Estimated by a model fitted to DFT

Calculations on the SrZn2P2 (0001) (P-3m1)/ZnSe (111)A (F-43m) interface with ML-r²SCAN+rVV10 yield a work of interfacial separation of 0.89 J m⁻².
Calculations on the CoSi (111) (P213)/SrZn2P2 (0001) (P-3m1) interface with ML-r²SCAN+rVV10 (remark: this method failed a lab check: work of separation) yield a work of interfacial separation of 2.22 J m⁻².
With ML-r²SCAN+rVV10, we obtain for the LaSn3 (110) (Pm-3m)/MgCu2 (110) (Fd-3m) interface a work of interfacial separation of 2.18 J m⁻².
Calculations on the Co2FeAl (110) (Fm-3m)/V3Si (110) (Pm-3n) interface with ML-r²SCAN+rVV10 yield a work of interfacial separation of 4.51 J m⁻².
With ML-r²SCAN+rVV10, we obtain for the MnGa (001) (P4/mmm)/Au (110) (Fm-3m) interface a work of interfacial separation of 3.44 J m⁻².
Calculations on the Ru (10-11) (P63/mmc)/Co2Al9 (011) (P21/c) interface with ML-r²SCAN+rVV10 yield a work of interfacial separation of 4.65 J m⁻².
Calculations on the ScS (100) (Fm-3m)/CdO (100) (Fm-3m) interface with ML-r²SCAN+rVV10 (remark: this method failed a lab check: work of separation) yield a work of interfacial separation of 2.23 J m⁻².
Calculations on the Be (10-11) (P63/mmc)/MnAl (001) (P4/mmm) interface with ML-r²SCAN+rVV10 yield a work of interfacial separation of 3.7 J m⁻².
With ML-r²SCAN+rVV10, we obtain for the Mn5Ge3 (10-10) (P63/mcm)/SrTl (111) (Pm-3m) interface a work of interfacial separation of 1.58 J m⁻².
With ML-r²SCAN+rVV10, we obtain for the HfZrO4 (101) (P-1) [baddeleyite (-101)]/BaO2 (110) (I4/mmm) interface a work of interfacial separation of 1.24 J m⁻².
Calculations on the YRh2 (111) (Fd-3m)/K2Pt (111) (Fm-3m) interface with ML-r²SCAN+rVV10 (remark: this method failed a lab check: work of separation) yield a work of interfacial separation of 1.63 J m⁻².
With ML-r²SCAN+rVV10, we obtain for a film of CoAl (110) on Ga2O3 (100) (β-gallia type) (remark: this method failed a lab check: a work of adhesion's change between two substrates) a work of separation (WoS) of 0.87 J m⁻².
With ML-r²SCAN+rVV10, we obtain for the NbC (100) (Fm-3m)/NiB (010) (Cmcm) interface a work of interfacial separation of 2.32 J m⁻².
With ML-r²SCAN+rVV10, we obtain for the FeNi3 (110) (Pm-3m)/Ti3AlC (110) (Pm-3m) interface a work of interfacial separation of 4.62 J m⁻².
With ML-r²SCAN+rVV10, we obtain for the HoNiSb (110) (F-43m)/Si3Ge (112) (P-4m2) [diamond structure (110)] interface a work of interfacial separation of 2.14 J m⁻².
Calculations on the CoSn (0001) (P6/mmm)/YOF (0001) (R-3m) interface with ML-r²SCAN+rVV10 (remark: this method failed a lab check: work of separation) yield a work of interfacial separation of 0.41 J m⁻².
Calculations on the Tm (10-10) (P63/mmc)/Cu3Au (111) (Pm-3m) interface with ML-r²SCAN+rVV10 yield a work of interfacial separation of 3.06 J m⁻².
With ML-r²SCAN+rVV10, we obtain for the WC (10-11) (P-6m2)/TiIr3 (100) (Pm-3m) interface a work of interfacial separation of 5.48 J m⁻².
Calculations on the SmRh (111) (Pm-3m)/Cu3Al (001) (Pmmn) interface with ML-r²SCAN+rVV10 yield a work of interfacial separation of 3.29 J m⁻².
With ML-r²SCAN+rVV10, we obtain for the Ti6Ge5 (010) (Ibam)/Ni2Si (001) (Pnma) interface a work of interfacial separation of 3.32 J m⁻².
Calculations on the NbN (100) (Fm-3m)/AlB2 (10-12) (P6/mmm) interface with ML-r²SCAN+rVV10 yield a work of interfacial separation of 2.95 J m⁻².
With ML-r²SCAN+rVV10, we obtain for the ZrGe2 (010) (Cmcm)/SrZnF4 (001) (I41/a) interface (remark: this method failed a lab check: work of separation) a work of interfacial separation of 1.18 J m⁻².
With ML-r²SCAN+rVV10, we obtain for a film of Ba (110) on rock salt-type KBr (001) (remark: this method failed a lab check: a work of adhesion's change between two substrates) a work of separation (WoS) of 0.24 J m⁻².
With ML-r²SCAN+rVV10, we obtain for R-3c Ti2O3(0001) on Pa-3 PdAs2(100) a work of interfacial separation of 2.13 J m⁻².
Calculations on the W (100) (Im-3m)/ZnGeN2 (100) (Pna21) interface with ML-r²SCAN+rVV10 (remark: this method failed a lab check: work of separation) yield a work of interfacial separation of 3.63 J m⁻².
With ML-r²SCAN+rVV10, we obtain for the Tm (10-10) (P63/mmc)/MoO2 (100) (P42/mnm) interface a work of interfacial separation of 4.22 J m⁻².
With ML-r²SCAN+rVV10, we obtain for the BaMoO3 (111) (Pm-3m)/Tc (0001) (P63/mmc) interface a work of interfacial separation of 3.28 J m⁻².
Calculations on the Zr5Te4 (100) (I4/m)/Ta2GaC (0001) (P63/mmc) interface with ML-r²SCAN+rVV10 yield a work of interfacial separation of 2.06 J m⁻².
With ML-r²SCAN+rVV10, we obtain for the NaNO3 (0001) (R-3c)/CaSnF6 (01-12) (R-3) interface a work of interfacial separation of 0.5 J m⁻².
Calculations on the CoGa3 (100) (P42/mnm)/InP (110) (F-43m) interface with ML-r²SCAN+rVV10 (remark: this method failed a lab check: work of separation) yield a work of interfacial separation of 1.47 J m⁻².
Calculations on the Fe (110) (Im-3m)/TiSi2 (001) (Fddd) interface with ML-r²SCAN+rVV10 yield a work of interfacial separation of 4.91 J m⁻².
Calculations on the Ti5Si3 (10-10) (P63/mcm)/Ag (111) (Fm-3m) interface with ML-r²SCAN+rVV10 yield a work of interfacial separation of 2.77 J m⁻².